In place of calculations or measurements, all entries below give a machine-learned model's estimate of what the named method would yield. Some random noise has been added.

When C occupying one Si site at the boundary between Si(111) and a film of Zr2Si (remark: an idealized interface) is treated with ML-predicted r2SCAN, the segregation energy (best interface site versus semiconductor bulk, negative values favour pile-up) is -0.9 eV.
In the case of the Cd(0001)/TiO2-ended cubic perovskite-type BaTiO3(001) interface after the addition of a sheet density of 1.2e15 H atoms per cm² (remark: this method failed a lab check: a work of adhesion's change between two substrates), the relaxed separation energy per unit area from ML-predicted r2SCAN+rVV10 is about 0.3 J/m2.
The ML-predicted r2SCAN dopant segregation energy (best interface site relative to the semiconductor interior, negative if the interface is preferred) for amorphous TiO2 on Ge(001) with a single Zr interstitial at the interface (remark: an idealized interface; a learned potential made the glass) is -6.16 eV.
If ML-predicted r2SCAN is used for the Ta interstitial at the junction of Hf3Si2 and Si(111) (remark: an idealized interface), the resulting bulk-to-interface transfer energy (dopant energy at the best interface site minus that in the semiconductor) is -2.55 eV.
System: the interface between W(110) and SrO-ended SrTiO3(001) (cubic perovskite structure) containing an amount of O equivalent to 0.89 ML (remark: this method failed a lab check: a work of adhesion's change between two substrates); functional: ML-predicted r2SCAN+rVV10; film-substrate work of separation (including relaxation, with the impurity remaining on the surface where it is more stable): about 1.0 J/m2.
Note that the ML-predicted HSE06 complex binding energy (sum of the two neutral formation energies minus that of the neutral pair) for the 1NN complex of Ag occupying one Ge site with a single Au atom replacing Si in SiGe, ordered as zinc blende (the real alloy is random) is 0.37 eV.
With the ML-predicted HSE06 functional, the pairwise binding energy for the Sb_Al substitutional defect with a single Au interstitial as its nearest neighbour in α-Al2O3 (remark: all defects neutral) works out to 3.92 eV.
This section concerns Nb on a host lattice site directly beside a substitutional Cl atom in silicon, whose defect binding energy (pair and separate parts all uncharged, positive means bound) in ML-predicted HSE06 is 2.21 eV.
ML-predicted HSE06 puts the neutral binding energy (referenced to the two isolated neutral defects, positive if pairing is favoured) for Cd substituting for Ge immediately neighbouring Cu at an interstitial site in SiGe, ordered as zinc blende (the real alloy is random) at about 1.7 eV.
For a cluster of three Se substituted next to a vacancy in Si with an extra Sc atom between lattice sites attached, we find the ML-predicted HSE06 incremental binding energy (separate cluster and interstitial minus the combined complex, all neutral) to be about 1.9 eV.
Result for a single Hf interstitial at the Ge(110) face beneath a layer of TaGe2 (remark: an idealized interface), ML-predicted r2SCAN level, interfacial segregation energy (energy at the preferred interface site, taking the semiconductor interior as zero): -3.8 eV.
In the case of SiGe, ordered as zinc blende (the real alloy is random) with a single Pt atom replacing Ge sitting right next to an interstitial Sc atom, the binding energy (energy released when two neutral defects form a neutral pair) from ML-predicted HSE06 is 1.75 eV.
The short answer is that the ML-predicted r2SCAN segregation energy (dopant energy at the best interface site minus that inside the semiconductor) for WB2 on Si(111) with an interstitial B atom at the interface (remark: an idealized interface) is -3.7 eV.
With the ML-predicted HSE06 functional, the binding energy (neutral pair relative to its separate neutral parts, positive if bound) for the first-neighbour pair formed by the Mo-on-Zn substitution and a vacant Zn site in ZnSe (F-43m) works out to 2.6 eV.
For an interstitial W atom at the interface of Ge(111) with an overlayer of MoSi2 (remark: an idealized interface), the best-site segregation energy at the ML-predicted r2SCAN level of theory is -3.7 eV.
System: a single Zr interstitial trapped by a cluster of two Te substituted next to a vacancy in Si (remark: all defects neutral); functional: ML-predicted HSE06; binding energy of the added interstitial: about 2.3 eV.
